Estimates, from a fitted model

ML-estimated energy gap [electron volts]:
monoclinic Na2Al2SnTe6 (Cc) 1.3
Ba2In0.2As0.8SbSe5 1.4
Ag0.9Na0.1In2AsSe2 0.8
NiAg2GeSe4 1.0
Na3PO3Se 4.3
Ga0.7C0.3N 3.6
BaScYO3F2 5.4
SmB(AsO4)2 5.2